Properties predicted by machine learning.

Fe(111) [Im-3m] on top of TeO2(100) [P4_12_12]; ML-r2SCAN+rVV10 (remark: this method failed a lab check); work of separation 2.62 J/m²
junction between InGaAs (In fraction 0.4375) and GaAsSb (Sb fraction 0.8125), strained to InAs (001); ML-HSE06 with spin–orbit coupling (remark: this method failed a lab check); electron barrier from the first layer into the second 0.58 eV
C2H8AuBrN4S2(1 1 0) (C2/c, No. 15); ML-r2SCAN+rVV10; surface energy 0.21 J/m²
nickel mercury zinc oxide NiHgZn2O4 (P2_1/m, No. 11); ML-r²SCAN; bulk modulus 122 GPa
amorphous germanium-silicon-antimony-sulfur (10 at.% Ge, 13 at.% Si, 23 at.% Sb and 54 at.% S); an ML model of a learned potential; density 3.19 g/cm³
amorphous Si17.5Y14.6Al9.6O32.7N25.7; ML-r2SCAN+rVV10 (remark: a learned potential made the glass); formation energy -2.48 eV/atom
strontium palladium oxide SrPd2O2 (I4_1/amd, No. 141), Pd-on-Sr antisite defect (PdSr); ML-HSE (remark: further charges may be stable); transition level above valence band (0/-1) 0.95 eV
CsRbNaFeF6 (F-43m, No. 216); ML-r2SCAN+U (remark: without LO-TO splitting); top optical phonon 504 cm⁻¹
P63/mmc Ta2AlC(0001) on Pnma SrCaSi(001); ML-r2SCAN+rVV10 (remark: this method failed a lab check); work of separation 2.22 J/m²
HfTiFe8Mo2 intermetallic (C2/m, No. 12); ML-r²SCAN; bulk modulus 168 GPa
magnesium cobalt platinum oxide MgCoPt6O12 (Pmmm, No. 47); ML-r²SCAN (remark: without LO-TO splitting); top optical phonon 709 cm⁻¹
Na3LiNi4Al2(PO4)6 (C2, No. 5); ML-r²SCAN; static permittivity 8.5